Machine-learning estimates, not calculations

| Compound | Method | Remark | Result |
|---|---|---|---|
| tantalum diantimonide (20-1) [C2/m] grown on erbium(10-10) [P6_3/mmc] | estimated r2SCAN+rVV10 | - | work per unit area to separate the interface into two free surfaces 2.54 J/m² |
| RuIn3(101) [P4_2/mnm] grown on strontium chloride (110) [Fm-3m] | estimated r2SCAN+rVV10 | - | work per unit area to separate the interface into two free surfaces 0.56 J/m² |
| dimolybdenum boride (101) (CuAl2 type)/hafnium(0001) interface | estimated r2SCAN+rVV10 | this method has passed no lab check, and failed one on pairs that react | reversible work per unit area to separate the interface into two free surfaces 4.85 J/m² |
| Ba2NF(0001) [R-3m] grown on Sr2PdO3(001) [Immm] | estimated r2SCAN+rVV10 | - | work per unit area to separate the interface into two free surfaces 0.63 J/m² |
| tin(110) [I4_1/amd] grown on nickel antimonide (10-10) [P6_3/mmc] | estimated r2SCAN+rVV10 | - | work per unit area to separate the interface into two free surfaces 1.44 J/m² |
| HfW2(111) [Fd-3m] grown on palladium(100) [Fm-3m] | estimated r2SCAN+rVV10 | - | work per unit area to separate the interface into two free surfaces 5.77 J/m² |
| Pm-3m ZrRh3(111) on I4/mmm In(101) | estimated r2SCAN+rVV10 | - | work per unit area to separate the interface into two free surfaces 2.97 J/m² |
| yttrium disilicide (10-10) [P6/mmm] grown on Sr2Nb5O9(001) [P4/mmm] | estimated r2SCAN+rVV10 | - | work per unit area to separate the interface into two free surfaces 1.39 J/m² |
| P63/mmc Nb2GaC(0001) on P63/mcm Hf5Al3N(10-10) | estimated r2SCAN+rVV10 | - | work per unit area to separate the interface into two free surfaces 4.37 J/m² |
| strontium hafnate (001) (orthorhombic perovskite type)/platinum(111) interface | estimated r2SCAN+rVV10 | this method failed a lab check: a work of adhesion's change between two substrates | reversible work per unit area to separate the interface into two free surfaces 1.47 J/m² |
| K(110) on B-ended MgB2(10−14) (aluminium diboride structure) | estimated r2SCAN+rVV10 | this method has passed no lab check, and failed one on pairs that react | reversible work per unit area to separate the interface into two free surfaces 1.01 J/m² |
| SnO2-terminated barium stannate (001) (cubic perovskite type)/Al3Sc(111) interface | estimated r2SCAN+rVV10 | this method failed a lab check: a work of adhesion's change between two substrates | reversible work per unit area to separate the interface into two free surfaces 2.19 J/m² |
| platinum(II) sulfide (001) [P4_2/mmc] grown on platinum dioxide (010) [Pnnm] | estimated r2SCAN+rVV10 | - | work per unit area to separate the interface into two free surfaces 1.28 J/m² |
| titanium nitride (110) (rock salt type)/yttrium(0001) interface | estimated r2SCAN+rVV10 | this method has passed no lab check, and failed one on pairs that react | reversible work per unit area to separate the interface into two free surfaces 3.68 J/m² |
| thulium oxyiodide (001) [P4/nmm] grown on praseodymium(III) oxide (0001) [P-3m1] | estimated r2SCAN+rVV10 | - | work per unit area to separate the interface into two free surfaces 0.72 J/m² |
| Fd-3m Pd13Te3(111) on Pnma BaSi2O5(100) | estimated r2SCAN+rVV10 | this method failed a lab check: work of separation | work per unit area to separate the interface into two free surfaces 0.89 J/m² |
| P4/mbm V3B2(201) on Pnnm PtGe2(010) | estimated r2SCAN+rVV10 | - | work per unit area to separate the interface into two free surfaces 3.2 J/m² |
| N-terminated tantalum nitride (10−12) (tungsten carbide structure)/gallium(010) interface | estimated r2SCAN+rVV10 | this method has passed no lab check, and failed one on pairs that react | reversible work per unit area to separate the interface into two free surfaces 1.77 J/m² |
| chromium tetraboride (101) [Pnnm] grown on nickel diantimonide (010) [Pnnm] | estimated r2SCAN+rVV10 | - | work per unit area to separate the interface into two free surfaces 1.73 J/m² |
| tantalum(100) [Im-3m] grown on HZO(110) [P-1] [baddeleyite (110)] | estimated r2SCAN+rVV10 | this method failed a lab check: work of separation | work per unit area to separate the interface into two free surfaces 2.22 J/m² |
| Ta2AlC(0001) [P6_3/mmc] grown on copper germanium telluride (101) [Imm2] | estimated r2SCAN+rVV10 | - | work per unit area to separate the interface into two free surfaces 3.06 J/m² |
| TbHg(100) [Pm-3m] grown on SrSn(010) [Cmcm] | estimated r2SCAN+rVV10 | - | work per unit area to separate the interface into two free surfaces 1.29 J/m² |
| Ti5Al2C3(0001) [R-3m] grown on TmMg(100) [Pm-3m] | estimated r2SCAN+rVV10 | - | work per unit area to separate the interface into two free surfaces 2.96 J/m² |
| P6/mmm YSi2(11-20) on Fm-3m PbF2(110) | estimated r2SCAN+rVV10 | this method failed a lab check: work of separation | work per unit area to separate the interface into two free surfaces 0.71 J/m² |